These calculated values have been blurred a little, so none is exact.

Based on approximate r2SCAN+rVV10 with HSE06 band edges, the band offset VBM(ScAlO3) − VBM(SrMg2N2) for an orthorhombic ScAlO3(001)/trigonal SrMg2N2(10-11) junction is estimated at -3.28 eV.
This section concerns a rhombohedral Sb2Te2Se(0001)/rhombohedral YOF(0001) stack, whose work of separation in approximate r2SCAN+rVV10 is 0.34 J/m^2.
For the E_seg at the most stable site for a solid solution of hafnium in platinum at a temperature of 550 K, the approximate DFT-r2SCAN value is about -0.20 eV.
The short answer is that the approximate HSE06 (Ansatz, unrelaxed, k points: 2, spin orbit: False) n-SBH change for In substituting for Si in plane 3 (site 4, 4 Si neighbors) at the a-Ti0.33Si0.67/Si interface, sample 2 is about 0.64 eV.
We consider the Al0.0625Ga0.9375As0.0625Sb0.9375/InAs interface (substrate: AlAs0.3125Sb0.6875(001)), for which the approximate HSE06+SOC band offset VBM(Al0.0625Ga0.9375As0.0625Sb0.9375) − VBM(InAs) is 0.4 eV.
In the approximate DFT-HSE06 description of Al on Hf's site next to Ba on Hf's site in monoclinic HfO2 (P21/c), the binding energy (positive if bound) for (Al_{Hf}-Ba_{Hf})[3−] from Al_{Hf}[−] + Ba_{Hf}[2−] is about 0.58 eV.
Estimated binding energy (positive if bound) for neutral defects for a defect pair of silicon incorporated on the boron sublattice and silicon incorporated on the boron sublattice in cubic BAs (approximate DFT-HSE06): about 0.45 eV.
Next is HfS3 on WSSe (remark: this method failed a lab check: barrier for holes), where approximate r2SCAN+rVV10 with HSE06 band edges puts the band offset VBM(WSSe) − VBM(HfS3) at about 1.52 eV.
The approximate r2SCAN (VASP, relaxed) segregation energy with respect to a bulk site for substitutional Sb on Si site 1 (1 Ti and 4 Si neighbors) in layer 2 of the a-Ti0.50Si0.50/Si interface (sample 2) is -0.67 eV.
The approximate DFT-r2SCAN value of the Em along [0 0 1] for Fe_{i} migration in zircon-type ZrSiO4 (q=+3, unpaired electrons: 5) is about 0.4 eV.
The approximate DFT-HSE06 number for the band offset CBM(In0.5Ga0.5As) − CBM(InP) of the In0.5Ga0.5As/InP(001) interface is about -0.49 eV.
The approximate DFT-r2SCAN data give the shift in band alignment of germanium with respect to Si0.25Ge0.75 for Sn in place of Ge or Si at the interface of Ge on Si0.25Ge0.75(001) (1.59×10¹⁴ per cm²) (remark: the alloy is an ordered stand-in) as about 0.00 eV.
Within the approximate DFT-HSE06 approximation, the binding energy (positive if bound) for neutral defects for a defect pair of a carbon self-interstitial and vanadium incorporated on the silicon sublattice in 4H-SiC takes the value 1.81 eV.
